Output of a DFT surrogate.

ML-r2SCAN with HSE06 band edges run on Sc5Sn3 on β-Ga2O3(100) (remark: this method failed a lab check) finished: n-type SBH = 0.1 eV
ML-DFT-r2SCAN run on orthorhombic CuNb4Y3Yb2O14 (Pbcm), neutral vacancy on the O sublattice (V_O), O-rich conditions finished: formation energy = 5.6 eV
ML-DFT-r2SCAN run on Pr6Ti5Fe6As (P-31m) (remark: 4f levels left out) finished: estimated band gap = 0.0 eV
ML-DFT-HSE06 run on LaAsSe3 (Pnma) finished: estimated band gap = 0.8 eV
ML-r2SCAN+rVV10 run on non-crystalline tin lanthanum magnesium oxide (La/(Sn+La+Mg) = 0.3, Mg/(Sn+La+Mg) = 0.19) (remark: a learned potential made the glass) finished: density = 6.0 g cm⁻³
ML-r2SCAN+rVV10 run on monoclinic Ge5SSe4 (Cm) finished: G = 24 GPa
ML-DFT-r2SCAN run on Ta4ReTe2 (I4/mmm) finished: G = 35 GPa
ML-r2SCAN+U run on monoclinic Ti2Zn2O5 (C2/m) finished: G = 51 GPa
ML-r2SCAN+U+rVV10 run on Tl2Hf2O5 (C2/m), (001) surface finished: IP = 5.3 eV
ML-DFT-HSE06 run on tetragonal InLiNa2F6 (I-4), (1 0 2) surface plane, from the bulk band edges finished: IP = 10.3 eV
ML-DFT-r2SCAN run on Pt2Sn3 (P63/mmc), (10-10) surface finished: WF = 4.4 eV
ML-DFT-r2SCAN run on InAs(001)/TiC interface finished: specific interface energy γi = 0.9 J/m2
ML-r2SCAN+rVV10, without spin-orbit coupling, averaged at 300 K, over all directions run on cubic CaB2O4 (Pa-3) finished: direction-averaged hole mass = 8 mₑ
ML-DFT-r2SCAN run on triclinic Mn8Ba8Sb7AsF8 (P-1), (1 1 0) surface plane finished: surface energy per unit area = 0.6 J/m2
an ML model of the study of adsorption in HSE06+D4 (starting from r2SCAN's structures) run on orthorhombic PbBa5K3 (Imma), (1 0 1) surface plane finished: E_ads(S) from HSE06+D4 = -3.0 eV
ML-r2SCAN+rVV10 run on non-crystalline aluminum silicon titanium germanium oxide (Si/(Al+Si+Ti+Ge) = 0.14, Ti/(Al+Si+Ti+Ge) = 0.13, Ge/(Al+Si+Ti+Ge) = 0.06) (remark: a learned potential made the glass) finished: energy of formation = -3.1 eV atom⁻¹
ML-DFT-r2SCAN run on orthorhombic ZrMgN2 (Pnma), (1 2 1) surface plane finished: surface energy per unit area = 1.6 J/m2
ML-DFT-HSE06 run on trigonal Pb4CoYAc6O18 (P-3m1) finished: estimated band gap = 1.4 eV
ML-DFT-HSE06 run on monoclinic TaMg2N3 (C2/c), (1 1 1) surface plane, from the bulk band edges finished: IP = 4.9 eV
ML-r2SCAN+rVV10 run on non-crystalline ZrNaAlON (19.5 at.% Zr, 16.7 at.% Na, 11.4 at.% Al, 28.3 at.% O and 24.1 at.% N) (remark: a learned potential made the glass) finished: Young modulus = 101 GPa
ML-DFT-r2SCAN run on monoclinic Pb2Fe2SN2O (Cm), 300 K finished: lattice contribution to thermal conductivity in the isotopically pure limit = 2.6 W m-1 K-1
ML-DFT-r2SCAN run on monoclinic Be3Ba3Ge7As6P6 (P21/m) finished: formation energy from the elements = -0.5 eV atom⁻¹
ML-DFT-HSE06 run on trigonal SnS2 (P-3m1), Sb substituting for Sn (Sb_Sn) (remark: further charges may be stable) finished: (+/0) charge transition level above the VBM = 1.5 eV
ML-r2SCAN+D3 run on non-crystalline Ga–Si–Te–Se (10 at.% Ga, 9 at.% Si, 48 at.% Te and 33 at.% Se) (remark: a learned potential made the glass) finished: ΔEf = -0.1 eV atom⁻¹